At the ML-r2SCAN meta-GGA level, a (101̄1)-oriented surface of trigonal Al₅Sb₅As₂C₆ [P3̄] shows an electron work function of 4.7 eV.
According to ML-r2SCAN meta-GGA, a (021)-oriented surface of orthorhombic Sn₂ZrGe [Cmcm] has an electron work function of 4.4 eV.
At the ML-r2SCAN meta-GGA level, a (321)-oriented surface of tetragonal Pd₂Al [I4/mmm] shows an electron work function of 4.6 eV.
According to ML-r2SCAN meta-GGA, the (110) surface of V3Al2O [P4132] has an electron work function of 4.2 eV.
At the ML-r2SCAN meta-GGA level, a (111)-oriented surface of orthorhombic NiLa₂Sb [Cmcm] shows an electron work function of 3.1 eV.
At the ML-r2SCAN meta-GGA level, a (001)-oriented surface of tetragonal AlCoSi₂Sn₂Ge₄ [P4/nmm] shows an electron work function of 4.5 eV.
According to ML-r2SCAN meta-GGA, a (102)-oriented surface of tetragonal PdLiH₂ [P4/mmm] has an electron work function of 3.9 eV.
At the ML-r2SCAN meta-GGA level, a (0001)-oriented surface of rhombohedral SnCoMo₂Ti₄ [R3̄m] shows an electron work function of 4.4 eV.
According to ML-r2SCAN meta-GGA, a (010)-oriented surface of orthorhombic Pt₃Sr₂Si₅ [Cmc2₁] has an electron work function of 3.8 eV.
At the ML-r2SCAN+rVV10 level, a (210)-oriented surface of cubic OsCoHf₂ [Fm3̄m] shows an electron work function of 3.9 eV.
According to ML-r2SCAN meta-GGA, a (211)-oriented surface of orthorhombic dimolybdenum carbide [Pnma] has an electron work function of 4.3 eV.
According to ML-r2SCAN meta-GGA, a (101̄1)-oriented surface of trigonal Nb₁₀Si₇ [P3̄1m] has an electron work function of 3.9 eV.